# Neural-network predictions for real and hypothetical materials

formula & space group & functional & Young modulus [GPa] \\
\hline
PtRe2C & P-6m2 & ML-r²SCAN & 485 \\